- triclinic Al14ClH15N2O (P-1, triclinic): ML-r²SCAN+rVV10 mean electron effective mass 1.3 electron masses
- hexagonal CeH2I4La (P-6m2, hexagonal): ML-r²SCAN+rVV10 mean electron effective mass 26 electron masses
- tetragonal Ge6N11Sm3 (P4bm, tetragonal): ML-HSE06 with spin-orbit coupling where it matters, over all directions mean electron effective mass 0.7 electron masses
- triclinic C13H10CdFNO5 (P-1, triclinic): ML-DFT (r2SCAN) mean electron effective mass 8 electron masses